Surrogate-model predictions

compound & symmetry & system & functional & remark & result \\
\hline
4H-SiC & P63mc & Ti-on-C substitution directly beside Ge at a site normally held by Si & ML-HSE06 & shallow levels aren't counted & ε(+1/0) − E_V 0.92 eV \\
baddeleyite-type HfO$_2$ & - & C atom occupying a Hf lattice site next to vanadium in an interstitial position & ML-predicted DFT-HSE06 & - & binding energy (positive if they attract) (C_Hf(-2) + vanadium_i(-1) → C_Hf–vanadium_i(-3)) 3.28 eV \\
HfZrO4 & Pc & substitutional Al on the Zr site directly beside Sr on the Hf sublattice, an ordered alloy & surrogate HSE06 & shallow levels aren't counted & transition level above valence band (-1/-3) 1.82 eV \\
wurtzite GaN & - & silver atom occupying a gallium site next to phosphorus replacing a nitrogen atom & surrogate HSE06 & - & stabilization energy of the pair in Ag_Ga(-1) + P_N(0) → Ag_Ga–P_N(-1) 0.66 eV \\
rock-salt MgO & - & N on O's site next to interstitial Ni & surrogate HSE06 & - & binding energy (attraction positive) for N_O(+1) + Ni_i(+2) → N_O–Ni_i(+3) 0.26 eV \\
crystalline InGaZnO4, with Ga and Zn ordered in rows & - & extra, interstitial F atom beside a Ge atom occupying a Zn site & ML-estimated HSE06 & - & binding energy for Ge_Zn(+2) + F_i(0) → Ge_Zn–F_i(+2) -0.02 eV \\
alpha-Al2O3 & R-3c & As atom occupying an O site next to Mg in place of one Al atom & ML-predicted HSE06 & shallow levels aren't counted & location of ε(+3/+2) above the valence band edge 1.4 eV \\
bixbyite In2O3 & - & S on O's site next to W on In's site & estimated HSE06 & - & neutral binding energy -0.03 eV \\
wurtzite AlN & - & nearest-neighbor pair of Si in place of one N atom and substitutional Ga on the Al sublattice & surrogate HSE06 & shallow levels aren't counted & transition level above valence band (+1/0) 2.17 eV \\
zinc-blende GaAs & - & Se on As's site next to Sn on Ga's site & ML-HSE06 & - & pair binding energy at total charge +2 -0.48 eV \\
LaAlO3 & R-3c & migration of interstitial Ca, rhombohedral, charge +2 & ML-HSE06 & - & migration barrier 1.47 eV \\
wurtzite ZnO & P63mc & V_O defect paired with one C atom in place of a host O atom at nearest-neighbour distance & ML-predicted HSE06 & - & complex binding energy for total charge +2 0.29 eV \\